Learned estimates of DFT results:

compound & space group & theory & elastic modulus c$_{11}$ [GPa] \\
\hline
Sb$_5$Ta & C2/m & ML-r2SCAN & 89 \\
orthorhombic CuIn2AsSe2 & Cmc21 & ML-r2SCAN & 93 \\
CoTa$_6$W$_5$ & Immm & ML-r2SCAN & 388 \\
NiIr3 & Pmmm & ML-r2SCAN & 571 \\
AuCuLa$_3$Mg$_3$Pd & P-6 & ML-r2SCAN & 80 \\
MgO$_6$Sr$_2$ & P-31m & ML-r²SCAN+U+rVV10 & 172 \\
O$_{12}$Sn$_5$ & P2$_1$/c & ML-r²SCAN+rVV10 & 248 \\
CrMo$_3$W$_4$ & P4/mmm & ML-r2SCAN & 523 \\
AgCu$_4$Y & F-43m & ML-r2SCAN & 177 \\
IrMnSiV & C2 & ML-r2SCAN & 306 \\
Pd8CuGe2 & Immm & ML-r2SCAN & 218 \\
Ge$_4$Ru$_4$Sr$_3$ & I-43m & ML-r2SCAN & 171 \\
Y2ScTa8V4Tc15 & I212121 & ML-r2SCAN & 399 \\
InLaMo$_2$ & R-3c & ML-r2SCAN & 164 \\
Ag$_2$Ga$_2$In$_4$NiPt$_2$Zn$_3$ & C2/m & ML-r2SCAN & 133 \\
Cd2TiO4 & R-3 & ML-r2SCAN & 126 \\
NiV$_5$Zn$_4$ & P4/mmm & ML-r2SCAN & 207 \\
AlZn$_8$ & I4/mmm & ML-r2SCAN & 108 \\
Ir2CoIn3 & P4/mmm & ML-r2SCAN & 249 \\
Sr4Fe3Pd9O16 & Pm & ML-r2SCAN & 219 \\
LaRhZnBi2 & I-4m2 & ML-r2SCAN & 103 \\
Bi$_2$Ge$_3$S$_4$Te$_2$ & R-3m & ML-r²SCAN+rVV10 & 102 \\
CdMg$_4$S$_5$ & P3m1 & ML-r²SCAN+rVV10 and r²SCAN & 90 \\
Ti2WCo2VAl2 & P-4m2 & ML-r2SCAN & 324 \\